# Learned estimates of DFT results (not simulated directly)

amorphous arsenic-tellurium-selenium (56 at.% As, 31 at.% Te and 13 at.% Se) by ML-r²SCAN+rVV10 (remark: a learned potential made the glass) → density 5.07 g/cm³
bilayer WO2Br2 by ML-r²SCAN+rVV10 (remark: this method failed a lab check) → work of separation 0.236 J/m²
amorphous arsenic-antimony-tellurium (27 at.% As, 12 at.% Sb and 61 at.% Te) by an ML model of a learned potential → density 5.68 g/cm³
Be2TeS (#122), Al(Be) defect by ML-r²SCAN with HSE06 band edges (remark: further charges may be stable) → transition level above valence band (+1/0) 2.84 eV
SrAu6Ge2 (P6/mmm) by ML-DFT-r2SCAN → energy of formation -0.22 eV/atom
tungsten-nickel amorphous alloy (54 at.% W and 46 at.% Ni) by ML-DFT-r2SCAN (remark: a learned potential made the glass; the modulus is about 15% above a fully relaxed glass's) → Young's modulus 191 GPa
Mg2Cr3B4As3S11 (#63) by ML-DFT-r2SCAN → static permittivity 10.3
interface of Zn0.75Cd0.25S0.8125Te0.1875 with In0.625Al0.375As0.625P0.375, (001) orientation, at the in-plane lattice constant of In0.125Al0.8125Ga0.0625As0.5Sb0.5 by ML-HSE06 + spin-orbit coupling (remark: this method failed a lab check) → hole barrier from the first layer into the second -0.35 eV
Sc6AsP2Au3(011) surface (#13) by ML-RPBE → adsorption energy of CO by RPBE -1.11 eV
Bi4CdTe7 (P-3m1), neutral Te vacancy, Te-rich by ML-DFT-r2SCAN → defect formation energy 1.62 eV
monolayer PtSe2 on Os(10-10) by ML-r²SCAN+rVV10 → unrelaxed work of separation 2.44 J/m²
Al2Si2O7/Ge7Sn heterojunction by ML-r²SCAN with hybrid band edges (remark: a learned potential made the glass; this method failed a lab check) → electron barrier 4.14 eV
a-In-Zn-W-O (cation ratio In:Zn:W = 53:26:21) by ML-r²SCAN+rVV10 (remark: a learned potential made the glass) → density 6.74 g/cm³
AgBSe2 (#122), neutral v(Se) defect, Se-rich by ML-DFT-r2SCAN → defect formation energy 2.16 eV
LaTi4S8 (#166) by ML-r²SCAN, quasi-harmonic to first order → mean linear thermal expansion at 300 K by r2SCAN 11.9 10⁻⁶/K
LaRh3Ge (Cmcm) by ML-DFT-r2SCAN → shear modulus 45.7 GPa
Ga2Se5(010) surface (#5) by ML-r²SCAN+rVV10 → ionization energy 5.62 eV
Sc8Al7FeO24 (#15), neutral v(Sc) defect, Sc-rich by ML-DFT-r2SCAN → defect formation energy 13.25 eV
P-3m1 BaMg2Bi2(0001) on Pmc21 ScAlN2(010) [wurtzite (10-10)], fit 2 by ML-r²SCAN+rVV10 (remark: this method failed a lab check) → work of separation 1.49 J/m²
KMgSb (#187) by ML-r²SCAN+rVV10 → shear modulus 16.7 GPa
ZnCd2Ge2S11 (Cmc21), interstitial H by ML-r²SCAN with HSE06 band edges (remark: further charges may be stable) → transition level above valence band (+1/0) 1.27 eV
AgCu2AsS4 (Pmn21), (010) surface by ML-r²SCAN+rVV10 → ionization energy 5.30 eV
Mg2CdHgSe4 (#115), Cd(i) defect by ML-r²SCAN+rVV10 with HSE06 band edges (remark: further charges may be stable) → transition level above valence band (+1/0) 1.78 eV
magnesium orthotellurate (Mg3TeO6) (#148) by ML-DFT-r2SCAN → hole mass 5.7 m_e
P3221 silica(01-11) on a Pm-3m thallium bromide (110) substrate by ML-r²SCAN+rVV10 with HSE06 band edges → valence offset (film less substrate) -2.77 eV
Sr2Mn2NBr5 (#113) by ML-r²SCAN+U+rVV10 → estimated band gap 2.41 eV
Ba18Mn2Ni3Sn4 (#8) by ML-DFT-r2SCAN → energy of formation -0.24 eV/atom
amorphous Ag45Sb23Te24Se8 by ML-r²SCAN+rVV10 (remark: a learned potential made the glass) → density 7.34 g/cm³
P63/mmc magnesium(10-10)/I4/mmm zirconium dihydride (101) interface by ML-r²SCAN+rVV10 (remark: this method failed a lab check) → work of separation 1.52 J/m²
amorphous Al53Y29La18 oxide by ML-DFT-HSE06 (remark: a learned potential made the glass) → estimated gap with tail states 5.23 eV
amorphous Ge30Ga9Se45Te16 by ML-DFT-HSE06 (remark: a learned potential made the glass) → estimated gap without tail states 1.80 eV
amorphous gallium-silicon-tellurium-selenium (11 at.% Ga, 15 at.% Si, 28 at.% Te and 46 at.% Se) by ML-r²SCAN+D3 (remark: a learned potential made the glass) → formation energy -0.26 eV/atom